Estimates for ideal, clean interfaces

formula & theory & remark & result \\
\hline
Ga2AsP(112) [zincblende (110)]/HfSiO4(101) stack & surrogate r²SCAN+rVV10 & - & work of separation (WoS) 0.64 J m⁻² \\
Pnnm CrB4(001) on C2/m Nb6C5(11-1) & surrogate r²SCAN+rVV10 & - & work of separation (WoS) 3.88 J m⁻² \\
Cu(111) deposited on Al2SiO5(101) & surrogate r²SCAN+rVV10 & this method failed a lab check: a work of adhesion's change between two substrates & interfacial cleavage energy 0.88 J m⁻² \\
TaO2(100)/PtAl(100) stack & surrogate r²SCAN+rVV10 & - & work of separation (WoS) 1.59 J m⁻² \\
Cd(0001) deposited on Ta-terminated TaB2(0001) & surrogate r²SCAN+rVV10 & this method has passed no lab check, and failed one on pairs that react & interfacial cleavage energy 3.08 J m⁻² \\
Ni2In3(01-11)/Ti8C5(01-12) stack & surrogate r²SCAN+rVV10 & - & work of separation (WoS) 2.9 J m⁻² \\
TmTl(110)/K3P(10-10) stack & surrogate r²SCAN+rVV10 & this method failed a lab check: work of separation & work of separation (WoS) 0.7 J m⁻² \\
Au(111) deposited on Al-terminated V2AlC(0001) & surrogate r²SCAN+rVV10 & this method has passed no lab check, and failed one on pairs that react & interfacial cleavage energy 3.01 J m⁻² \\
Fm-3m ScS(100) on P63/mcm Ta5N6(0001) & surrogate r²SCAN+rVV10 & - & work of separation (WoS) 1.39 J m⁻² \\
In(001)/SrHCl(001) stack & surrogate r²SCAN+rVV10 & this method failed a lab check: work of separation & work of separation (WoS) 0.24 J m⁻² \\
YB12(111)/In(101) stack & surrogate r²SCAN+rVV10 & - & work of separation (WoS) 1.61 J m⁻² \\
TiSi2(010) [Fddd]/Cu2SnTe3(010) stack & surrogate r²SCAN+rVV10 & - & work of separation (WoS) 1.46 J m⁻² \\
I4/mmm RbAgO(101) on P-3m1 Ba3MgNb2O9(0001) & surrogate r²SCAN+rVV10 & - & work of separation (WoS) 0.96 J m⁻² \\
HfN(100)/Y6WO12(10-11) stack & surrogate r²SCAN+rVV10 & this method failed a lab check: work of separation & work of separation (WoS) 1.91 J m⁻² \\
B13C2(0001)/LaRh2(111) stack & surrogate r²SCAN+rVV10 & - & work of separation (WoS) 4.26 J m⁻² \\
P63/mmc Co(10-10) on F-43m CuBr(111)A & surrogate r²SCAN+rVV10 & this method failed a lab check: work of separation & work of separation (WoS) 1.34 J m⁻² \\
1T'-MoTe2(001)/NdPO4(001) stack & surrogate r²SCAN+rVV10 & this method failed a lab check: work of separation & work of separation (WoS) 0.3 J m⁻² \\
Zr(0001)/rhombohedral Al2O3(0001) stack & surrogate r²SCAN+rVV10 & this method failed a lab check: work of separation & work of separation (WoS) 1.84 J m⁻² \\
CoAl(110) deposited on rutile-structured GeO2(110) & surrogate r²SCAN+rVV10 & this method failed a lab check: a work of adhesion's change between two substrates & interfacial cleavage energy 1.75 J m⁻² \\
Ru(0001) deposited on Ta3N5(011) & surrogate r²SCAN+rVV10 & this method failed its lab check & interfacial cleavage energy 2.14 J m⁻² \\
Mo2N(100)/AuZn(111) stack & surrogate r²SCAN+rVV10 & - & work of separation (WoS) 2.68 J m⁻² \\
Rb2Se3(010)/tetragonal PbTiO3(100) stack & surrogate r²SCAN+rVV10 & - & work of separation (WoS) 0.75 J m⁻² \\
AuSn(10-10)/Er2O2Se(0001) stack & surrogate r²SCAN+rVV10 & this method failed a lab check: work of separation & work of separation (WoS) 0.6 J m⁻² \\
Pm-3m TmIn3(110) on Cmcm CaAg(001) & surrogate r²SCAN+rVV10 & - & work of separation (WoS) 1.63 J m⁻² \\